At the ML-HSE06 level, Ba2Hf2Ge3O12 in I4_1/acd, #142 shows an electronic dielectric constant of 3.4.

According to ML-r2SCAN with HSE06 band edges, a substitutional bismuth impurity at the aluminum site in pyrope garnet Mg₃Al₂Si₃O₁₂ (remark: further charges may be stable) has an acceptor level (0/-) above E_v of 6.1 eV.

According to ML-r2SCAN+rVV10 with HSE06 band edges, an In-for-Ge substitution (In(Ge)) in chalcopyrite MgGeAs2 (in the growth that favours it most) (remark: further charges may be stable) has a ΔH_f (E_F = E_VBM + E_g/2) of 0.4 eV.

At the ML-HSE06 level, La3ZnBiSe7 in P6_3, #173 shows an electronic dielectric constant of 8.

At the ML-HSE06 with spin-orbit coupling where it matters, over all directions level, CaGe(OH)2S2 in P-3m1, #164 shows a conduction-band effective mass of 0.4 m_e.

At the ML-r2SCAN level, Ca6Ru2ON in Fm-3m, #225 shows a formation energy of -0.8 eV per atom.

At the ML-r2SCAN+rVV10 with HSE06 band edges level, Fm-3m YB12(110) on F-43m CdS(111)A, fit 3 (remark: this method failed a lab check) shows a φ_Bn of 0.3 eV.

At the ML model of the study of a defect (r2SCAN, against HSE06's band edges) level, a Pd-for-Ga substitution (Pd(Ga)) in GaTaO4 in Pnc2, #30 (remark: further charges may be stable) shows an E_f(defect) at E_F = (E_V + E_C)/2 for the most favorable chemical potentials of 1.1 eV.